Y2RhGa3 in Pmm2; ML-r²SCAN; Poisson's coefficient ν: 0.296
orthorhombic La₂S₅Zr in Pnma; ML-r²SCAN; Poisson's coefficient ν: 0.285
orthorhombic BaMg₈P₈Sm₈Sr₇ in Amm2; ML-r²SCAN; Poisson's coefficient ν: 0.234
Mn2TiO6 in P-31m; ML-r²SCAN; Poisson's coefficient ν: 0.260
LaNiPb in Pnma; ML-r²SCAN; Poisson's coefficient ν: 0.326
triclinic Mg₃O₁₂SSe₂ in P1; ML-r²SCAN; Poisson's coefficient ν: 0.267
orthorhombic MgPo₄S₁₁Zr₂ in Pmmm; ML-r²SCAN; Poisson's coefficient ν: 0.252
Zr6PdSn in I4/mmm; ML-r²SCAN; Poisson's coefficient ν: 0.348
Sr2GaP in P21/m; ML-r²SCAN; Poisson's coefficient ν: 0.228
hexagonal MoRu₃ in P6₃/mmc; ML-r²SCAN; Poisson's coefficient ν: 0.276
rhombohedral Cl₆CuK₄ in R3̄c; ML-r2SCAN+rVV10; Poisson's coefficient ν: 0.280
hexagonal Fe₂SeTe₃ in P6̄; ML-r²SCAN; Poisson's coefficient ν: 0.272